# ML estimates for known or invented materials

KMgAt3 (space group P6_3/mmc) by ML-r2SCAN+rVV10 -> estimated band gap 2.7 eV
LiBaNdWO6 (space group Pc) by ML-hybrid DFT (HSE06) -> formation energy -2.8 eV per atom